ML-r2SCAN with HSE06 band edges predicts that PdAs₂/AlGaSb₂(001) (remark: this method failed a lab check) has an n-type SBH of 0.62 eV. ML-r2SCAN with HSE06 band edges gives TaPd₃/SiGe(001) (remark: this method failed a lab check) an n-type SBH of 0.70 eV. ML-r2SCAN with HSE06 band edges gives La2Sn5 on 4H-SiC(000-1) (remark: this method failed a lab check) an n-type SBH of 2.44 eV. ML-r2SCAN with HSE06 band edges predicts that Be₅Au/Ge(110) (remark: this method failed a lab check) has an n-type SBH of 0.60 eV.